Estimated by a model fitted to DFT

Calculations on Al<sub>Ga</sub>-Sr<sub>Ga</sub> in GaN with ML-HSE06 yield a binding energy E<sub>b</sub> (Al<sub>Ga</sub><sup>×</sup> + Sr<sub>Ga</sub><sup>×</sup> -> (Al<sub>Ga</sub>–Sr<sub>Ga</sub>)<sup>×</sup>, energy cost of separating the pair) of 0.13 eV.
With ML-predicted HSE06, we obtain for Cd on Hf's site next to N on O's site in monoclinic HfO2 (P21/c) a binding energy E<sub>b</sub> (neutral defects, energy cost of separating the pair) of 3.07 eV.
Calculations on interstitial ruthenium diffusion in monoclinic ZrO<sub>2</sub> (charge state 0) with ML-predicted r2SCAN yield a migration barrier of 2.51 eV.
With ML-r2SCAN, we obtain for interstitial calcium diffusion in cuprite Cu<sub>2</sub>O (charge state +2) a migration barrier of 0.35 eV.
With surrogate HSE06, we obtain for P<sub>Mg</sub>-Be<sub>i</sub> in MgO (remark: shallow levels aren't counted) a transition level ε(1+/0) measured from the VBM of 5.19 eV.
Calculations on Mg<sub>Si</sub>-Y<sub>Si</sub> in sinoite (Si<sub>2</sub>N<sub>2</sub>O) with ML-estimated HSE06 (remark: shallow levels aren't counted) yield a transition level ε(1−/2−) measured down from the CBM of 4.4 eV.
With ML-predicted HSE06, we obtain for interstitial tungsten diffusion in rhombohedral YOF (charge state +3) a migration barrier of 2.13 eV.
Calculations on Cl on C's site next to Sb on Si's site in 4H-SiC (P63mc) with ML-estimated HSE06 (remark: shallow levels aren't counted) yield a transition level ε(1+/0) measured from the VBM of 2.44 eV.